Estimates for ideal, clean interfaces

Tl(0001)/Nb2C(01−12) (anti-CdI2 structure) interface
functional: ML-predicted r²SCAN+rVV10
remark: this method has passed no lab check, and failed one on pairs that react
W_sep: 1.92 J/m2

cubic GaAs(110)/orthorhombic LaInO3(100) junction
functional: ML-predicted r²SCAN+rVV10
W_sep: 1.35 J/m2

Pmmn Ag3Sn(100) on Pm-3m FeRh(100)
functional: ML-predicted r²SCAN+rVV10
W_sep: 2.73 J/m2

TiSi2(010) [Cmcm]/hexagonal Pm(0001) junction
functional: ML-predicted r²SCAN+rVV10
W_sep: 3.13 J/m2

cubic Pb(100)/cubic ScPdSb(110) junction
functional: ML-predicted r²SCAN+rVV10
remark: this method failed a lab check: work of separation
W_sep: 1.28 J/m2

Tl(0001) on V-ended V3Si(111) (A15 structure)
functional: ML-predicted r²SCAN+rVV10
remark: this method has passed no lab check, and failed one on pairs that react
W_sep: 2.2 J/m2

cubic Si(110)/trigonal Se(10-10) junction
functional: ML-predicted r²SCAN+rVV10
W_sep: 1.39 J/m2

trigonal SiO2(01-11)/monoclinic MgV2O6(001) junction
functional: ML-predicted r²SCAN+rVV10
W_sep: 1.61 J/m2

hexagonal Mg(0001)/cubic Co(111) junction
functional: ML-predicted r²SCAN+rVV10
W_sep: 2.72 J/m2

P6422 TaSi2(10-11) on P-6m2 ZrTe(11-20)
functional: ML-predicted r²SCAN+rVV10
W_sep: 2.06 J/m2

Pbam Ca2SnO4(101) on Fm-3m CdF2(110)
functional: ML-predicted r²SCAN+rVV10
W_sep: 1.31 J/m2

orthorhombic Pd3B(001)/trigonal SrMg2Sb2(10-11) junction
functional: ML-predicted r²SCAN+rVV10
remark: this method failed a lab check: work of separation
W_sep: 1.65 J/m2

cubic Rh(111)/orthorhombic PbBr2(001) junction
functional: ML-predicted r²SCAN+rVV10
remark: this method failed a lab check: work of separation
W_sep: 1 J/m2

orthorhombic YScO3(100)/cubic BeSe(100) junction
functional: ML-predicted r²SCAN+rVV10
W_sep: 1.4 J/m2

hexagonal Co(0001)/orthorhombic IrGe(001) junction
functional: ML-predicted r²SCAN+rVV10
W_sep: 3.23 J/m2

Pm-3m HfIr3(111) on P21/c MoO2(010)
functional: ML-predicted r²SCAN+rVV10
W_sep: 2.98 J/m2